Rough figures, taken from calculations and perturbed at random

## polar orthorhombic HfO$_2$ (space group Pca2$_1$), substitutional Ta impurity at the Hf site paired with a substitutional Si impurity at the Hf site (Ta$_{\mathrm{Hf}}$–Si$_{\mathrm{Hf}}$)
approximate HSE06 results
remark: some electrons of Si_Hf–Ta_Hf(-6) may be the host's own; Si_Hf–Ta_Hf(-6) may not be converged; the host may rearrange around Si_Hf–Ta_Hf(-6); some electrons of Ta_Hf(-4) may be the host's own
binding energy (energy cost of separating the pair) for Si$_{\mathrm{Hf}}^{2-}$ + Ta$_{\mathrm{Hf}}^{4-}$ -> (Si$_{\mathrm{Hf}}$-Ta$_{\mathrm{Hf}}$)$^{6-}$: -0.56 eV

## ordered Hf$_{0.5}$Zr$_{0.5}$O$_2$ (space group Pc), substitutional Sr impurity at the Hf site paired with a substitutional Sc impurity at the Hf site (Sr$_{\mathrm{Hf}}$–Sc$_{\mathrm{Hf}}$), long-range-ordered alloy
approximate HSE06 results
binding energy (energy cost of separating the pair) for neutral defects: 0.52 eV